Estimates for ideal, clean interfaces

## face-centered cubic palladium(100) deposited on silica(100) (P4_12_12)
estimated r2SCAN+rVV10 results
remark: this method failed a lab check: work of separation
work of separation: 2.1 J/m²

## Nb(110) on TaC(110) (rock salt structure)
estimated r2SCAN+rVV10 results
remark: this method has passed no lab check, and failed one on pairs that react
work of separation: 5.3 J/m²

## orthorhombic scandium digermanide (010) deposited on orthorhombic yttrium monosilicide (001)
estimated r2SCAN+rVV10 results
work of separation: 2.1 J/m²

## I4/mcm TiSb2(101) on R-3m KNdTe2(10-11)
estimated r2SCAN+rVV10 results
remark: this method failed a lab check: work of separation
work of separation: 0.5 J/m²

## P63/mmc Lu(10-10) on P212121 BaGeO3(001)
estimated r2SCAN+rVV10 results
remark: this method failed a lab check: work of separation
work of separation: 1.5 J/m²

## V(110) on SrO-ended SrTiO3(001) (cubic perovskite structure)
estimated r2SCAN+rVV10 results
remark: this method failed a lab check: a work of adhesion's change between two substrates
work of separation: 1.4 J/m²

## tetragonal zirconium trialuminide (101) deposited on tetragonal tungsten disilicide (001)
estimated r2SCAN+rVV10 results
work of separation: 3.2 J/m²

## monoclinic Pd7Se2(001) deposited on B2 NdHg(110)
estimated r2SCAN+rVV10 results
work of separation: 3 J/m²

## hexagonal vanadium aluminum carbide (0001) deposited on monoclinic nickel tungstate (120)
estimated r2SCAN+rVV10 results
remark: this method failed a lab check: work of separation
work of separation: 2.8 J/m²

## cubic cesium hexachloroplumbate(IV) (110) deposited on tetragonal potassium tetrafluoroaluminate (001)
estimated r2SCAN+rVV10 results
work of separation: 0.1 J/m²

## fcc copper(111) deposited on rhombohedral calcium uranate (01-12)
estimated r2SCAN+rVV10 results
remark: this method failed a lab check: work of separation
work of separation: 1.1 J/m²

## cubic ZrRh3(111) deposited on hexagonal sodium phosphide (0001)
estimated r2SCAN+rVV10 results
remark: this method failed a lab check: work of separation
work of separation: 1.5 J/m²

## cubic yttrium antimonide (100) deposited on cubic lutetium monosulfide (100)
estimated r2SCAN+rVV10 results
work of separation: 0.8 J/m²

## cubic thorium mononitride (100) deposited on tetragonal tantalum phosphide (001)
estimated r2SCAN+rVV10 results
work of separation: 2.8 J/m²

## orthorhombic Cu2SnTe3(121) deposited on orthorhombic Rb2PtS2(001)
estimated r2SCAN+rVV10 results
remark: this method failed a lab check: work of separation
work of separation: 0.5 J/m²

## I41/amd Zr9S2(001) on P-6m2 MoP(10-10)
estimated r2SCAN+rVV10 results
work of separation: 3.9 J/m²

## hexagonal LaGa2(0001) deposited on Cu3Au-type NbIr3(111)
estimated r2SCAN+rVV10 results
work of separation: 3.8 J/m²

## rhombohedral In6WO12(0001) deposited on trigonal CaO2H2(0001)
estimated r2SCAN+rVV10 results
work of separation: 0.5 J/m²

## tetragonal copper gallium sulfide (101) deposited on trigonal SrGeTeO6(0001)
estimated r2SCAN+rVV10 results
work of separation: 0.5 J/m²

## orthorhombic ruthenium diboride (001) deposited on γ-Ni(111)
estimated r2SCAN+rVV10 results
work of separation: 3.4 J/m²

## hexagonal rhenium(0001) deposited on rhombohedral NaHoS2(0001)
estimated r2SCAN+rVV10 results
remark: this method failed a lab check: work of separation
work of separation: 0.5 J/m²

## hexagonal Nb5N6(10-10) deposited on t-HfO2(001)
estimated r2SCAN+rVV10 results
remark: this method failed a lab check: work of separation
work of separation: 2.7 J/m²

## delafossite PtCoO2(01-12) deposited on cubic perovskite potassium magnesium hydride (110)
estimated r2SCAN+rVV10 results
remark: this method failed a lab check: work of separation
work of separation: 1.6 J/m²

## interface between zinc(0001) and scheelite-type barium tungstate (001)
estimated r2SCAN+rVV10 results
remark: this method failed a lab check: a work of adhesion's change between two substrates
work of separation: 0.3 J/m²